Machine-learning estimates, not calculations

When P-3m1 Sm2O2S(01-11) on Cmc21 BaZnF4(110) is calculated with surrogate r²SCAN+rVV10, the work of separation is 1.06 J/m². When TaN(10-10) (P-6m2) grown on tetragonal PbTiO3(100) is calculated with surrogate r²SCAN+rVV10 (remark: this method failed a lab check: work of separation), the work of separation is 0.64 J/m². We ran surrogate r²SCAN+rVV10 on R-3c NaNO3(10-11) on I41/a CaZnF4(001) and found that its work of separation is 0.52 J/m². We ran surrogate r²SCAN+rVV10 on ScAl3(110) grown on HoTl(100) and found that its work of separation is 2.44 J/m². We ran surrogate r²SCAN+rVV10 on BaAgSb(11-20) grown on CaCl2(110) and found that its work of separation is 0.41 J/m². When HfC(100) grown on Ir3Si(001) is calculated with surrogate r²SCAN+rVV10, the work of separation is 3.79 J/m². When Cu2GeTe3(101) grown on Cs2ZrCl6(111) is calculated with surrogate r²SCAN+rVV10 (remark: this method failed a lab check: work of separation), the work of separation is 0.27 J/m². When Be(0001) grown on Ti5Se4(110) is calculated with surrogate r²SCAN+rVV10, the work of separation is 1.22 J/m². When NbGa3(101) grown on Li2Te(110) is calculated with surrogate r²SCAN+rVV10 (remark: this method failed a lab check: work of separation), the work of separation is 0.88 J/m². When CaCN2(11-20) grown on RbF(100) is calculated with surrogate r²SCAN+rVV10, the work of separation is 0.56 J/m². We ran surrogate r²SCAN+rVV10 on R-3m Bi(01-12) on R-3m B6As(10-11) (remark: this method failed a lab check: work of separation) and found that its work of separation is 1.82 J/m². We ran surrogate r²SCAN+rVV10 on Fm-3m Rh2P(110) on P213 RuGe(110) (remark: this method failed a lab check: work of separation) and found that its work of separation is 2.79 J/m². When LaCuO3(10-14) grown on HfB2(10-11) is calculated with surrogate r²SCAN+rVV10, the work of separation is 4.1 J/m². When Co2MnSi(110) grown on Ta2B(101) is calculated with surrogate r²SCAN+rVV10, the work of separation is 4.44 J/m². When Ga2Te5(101) grown on RbF(100) is calculated with surrogate r²SCAN+rVV10, the work of separation is 0.21 J/m². When P42/nmc ZrO2(101) on P21/c PrCuS2(001) is calculated with surrogate r²SCAN+rVV10, the work of separation is 0.98 J/m². When cubic C(100) grown on FeP2(101) is calculated with surrogate r²SCAN+rVV10, the work of separation is 5.25 J/m². When InS(010) grown on AgInSe2(110) is calculated with surrogate r²SCAN+rVV10, the work of separation is 0.62 J/m². When Pm-3m LaPb3(100) on Fm-3m Ca(111) is calculated with surrogate r²SCAN+rVV10, the work of separation is 1.62 J/m². When Pt2Si(101) grown on Au2O3(010) is calculated with surrogate r²SCAN+rVV10 (remark: this method failed a lab check: work of separation), the work of separation is 2.3 J/m². When TaC(100) grown on LaPd3(100) is calculated with surrogate r²SCAN+rVV10, the work of separation is 2.63 J/m². We ran surrogate r²SCAN+rVV10 on TbHg(110) grown on Sb2Te(0001) and found that its work of separation is 1.58 J/m². When Zr5Te6(10-10) grown on Ta(110) is calculated with surrogate r²SCAN+rVV10, the work of separation is 2.74 J/m². When Ta2Te3(20-1) grown on Pt2Ge(10-10) is calculated with surrogate r²SCAN+rVV10, the work of separation is 1.14 J/m². When Zr5Al3C(10-10) grown on Ag(110) is calculated with surrogate r²SCAN+rVV10, the work of separation is 2.46 J/m². We ran surrogate r²SCAN+rVV10 on Nb3B4(001) grown on InTaO4(010) (remark: this method failed a lab check: work of separation) and found that its work of separation is 3.04 J/m². We ran surrogate r²SCAN+rVV10 on TaAs2(20-1) grown on YbHg(100) and found that its work of separation is 2.63 J/m². When the TiAl(101)/Mo-terminated A15-type Mo3Si(110) interface is calculated with surrogate r²SCAN+rVV10 (remark: this method has passed no lab check, and failed one on pairs that react), the work of separation is 4.19 J/m². We ran surrogate r²SCAN+rVV10 on ilmenite-type CaSnO3(01-12) grown on NaN3(01-12) and found that its work of separation is 0.65 J/m². We ran surrogate r²SCAN+rVV10 on Mo2B(101) grown on Ta2Te3(20-1) and found that its work of separation is 1.44 J/m². We ran surrogate r²SCAN+rVV10 on Rh(111) grown on Pt2Si(101) and found that its work of separation is 3.42 J/m². We ran surrogate r²SCAN+rVV10 on P3121 IrGe4(10-10) on I4/mcm Ni2B(101) and found that its work of separation is 3.03 J/m².